Machine-learning estimates, not calculations

* monoclinic HfO2, La occupying one Hf site with Be on the Hf sublattice as its nearest neighbour: ML-predicted HSE06 binding energy (positive if they attract) (between neutral defects) 1.95 eV